Machine-learning estimates.

ML-r²SCAN+rVV10 predicts that SnAsTe3 [P21/m] (remark: without LO-TO splitting) has a maximum zone-center phonon frequency (no LO-TO splitting) of 187 1/cm. ML-r2SCAN gives a (110) slab of TlIrSm4 [No. 216] a surface energy σ of 1.07 J/m2. ML-r2SCAN predicts that glassy Ti55Si19Te14Zr12 (remark: a learned potential made the glass; the modulus is about 15% above a fully relaxed glass's) has a Young's modulus of 110 GPa. ML-r2SCAN gives the (100) surface of MnNi2TePtSeS [P213] a WF of 4.82 eV. ML-r2SCAN gives a neutral Cu vacancy in Pd4PtCu [I422] (Cu-rich) a defect formation energy of 1.34 eV. ML-r2SCAN gives a (111) slab of Nb6Zr3K2Cs6 [No. 65] a surface energy σ of 0.18 J/m2. ML-r2SCAN predicts that Sr2NH [R-3m] (at 300 K) has an isotopically pure κ_ph of 6.2 W m-1 K-1. ML-r2SCAN predicts that the Ge (111)–Ti5Ge3 interface has an interfacial energy σ of 0.94 J/m2.